Approximate values: calculated results with some random noise added.

Note that the approximate PBE0 E_bind (energy released on pairing) for (Cl_O–Hf_Ga)²⁺ formed from Cl_O⁺ + Hf_Ga⁺ for a pair made of a chlorine dopant on an oxygen site and a hafnium dopant on a gallium site in beta-Ga2O3 is -1.1 eV.
When a pair made of a fluorine dopant on an oxygen site and a vacancy on the oxygen sublattice in cubic Y2O3 is treated with approximate HSE06 hybrid DFT, the E_bind (energy released on pairing) for (F_O–V_O)²⁺ formed from F_O⁺ + V_O⁺ is -0.23 eV.
In the case of Al on Zr's site next to La on Zr's site in monoclinic ZrO2 (P21/c) (remark: the host may rearrange around Al_Zr–La_Zr(0)), the E_bind (energy released on pairing) for (Al_Zr–La_Zr)⁰ formed from Al_Zr⁰ + La_Zr⁰ from approximate r2SCAN meta-GGA is 1.86 eV.
The approximate r2SCAN meta-GGA prediction for the E_bind (energy released on pairing) for (Nb_W–V_Se)⁻ formed from Nb_W⁻ + V_Se⁰ of a pair made of a niobium dopant on a tungsten site and a vacancy on the selenium sublattice in 2H-WSe2 (P63/mmc) is about 0.25 eV.
Here the E_bind (energy released on pairing) for (Nb_Hf–S_O)⁷⁺ formed from Nb_Hf⁺ + S_O⁶⁺ for Nb on Hf's site next to S on O's site in monoclinic HfO2 (P21/c) (remark: Nb_Hf–S_O(+7) may not be converged; the host may rearrange around S_O(+6); S_O(+6) may not be converged; a level of Nb_Hf–S_O may be missing) is given by approximate PBE0 as -1.3 eV.
In the case of a pair made of a gallium dopant on a germanium site and a nitrogen dopant on an oxygen site in rutile GeO2 (remark: Ga_Ge–N_O(+4) may not be converged; the host may rearrange around N_O(+4)), the E_bind (energy released on pairing) for (Ga_Ge–N_O)⁴⁺ formed from Ga_Ge⁰ + N_O⁴⁺ from approximate HSE06 hybrid DFT is about 3.4 eV.
Density functional theory with approximate HSE06 hybrid DFT puts the E_bind (energy released on pairing) for (Mg_Al–N_O)²⁺ formed from Mg_Al⁻ + N_O³⁺ for a pair made of a magnesium dopant on an aluminum site and a nitrogen dopant on an oxygen site in rhombohedral LaAlO3 at about 0.59 eV.
For a pair made of a carbon dopant on a nitrogen site and a carbon dopant on a nitrogen site in wurtzite AlN (P63mc), we find the approximate PBE0 E_bind (energy released on pairing) for (C_N–C_N)⁰ formed from C_N⁰ + C_N⁰ to be about 0.29 eV.
For reference, the approximate PBE0 E_bind (energy released on pairing) for (Hf_Zr–Ti_Zr)²⁻ formed from Hf_Zr⁰ + Ti_Zr²⁻ for a pair made of a hafnium dopant on a zirconium site and a titanium dopant on a zirconium site in monoclinic ZrO2 (P21/c) is about 0.14 eV.
